# Properties predicted by machine learning for possibly hypothetical materials (not first-principles results)

* Ir(001)/Al2SiO5(101): ML-r2SCAN+rVV10 with HSE06 band edges electron barrier 3.41 eV
* Re(0001)/LiGaO2(100): ML-r2SCAN+rVV10 with HSE06 band edges electron barrier 1.60 eV
* Ni(111)/KBr(110): ML-r2SCAN+rVV10 with HSE06 band edges electron barrier 2.10 eV
* La(111)/CdF2(110): ML-r2SCAN+rVV10 with HSE06 band edges electron barrier -0.09 eV
* Co(0001)/Bi2O3(−101): ML-r2SCAN+rVV10 with HSE06 band edges electron barrier 1.40 eV
* K(110) on ZnGa2O4(001) (spinel structure): ML-r2SCAN+rVV10 with HSE06 band edges electron barrier -0.04 eV
* Sb(0001)/La2O3(0001): ML-r2SCAN+rVV10 with HSE06 band edges electron barrier 3.14 eV
* Ir(111)/WO3(001): ML-r2SCAN+rVV10 with HSE06 band edges electron barrier 0.31 eV
* Ni(001) on LaAlO3(10−10) (rhombohedral perovskite structure): ML-r2SCAN+rVV10 with HSE06 band edges electron barrier 1.97 eV
* CuAu(101)/BaO-terminated BaTiO3(001): ML-r2SCAN+rVV10 with HSE06 band edges electron barrier 2.41 eV
* CuAu(101)/polar orthorhombic hafnia-type ZrO2(210): ML-r2SCAN+rVV10 with HSE06 band edges electron barrier 2.36 eV
* Zn(0001) on Al2SiO5(101) (andalusite structure): ML-r2SCAN+rVV10 with HSE06 band edges electron barrier 2.52 eV
* TiN(001)/Mg-terminated KMgF3(001): ML-r2SCAN+rVV10 with HSE06 band edges electron barrier 2.86 eV
* Sr(111)/KBr(110): ML-r2SCAN+rVV10 with HSE06 band edges electron barrier 0.75 eV
* Ta(110)/LiYF4(112): ML-r2SCAN+rVV10 with HSE06 band edges electron barrier 3.61 eV
* CoAl(110) on LiTaO3(10−10) (lithium niobate structure): ML-r2SCAN+rVV10 with HSE06 band edges electron barrier 1.23 eV